Properties of ThNi3 (P63/mmc)
ML-estimated ΔH_f: -0.33 eV/atom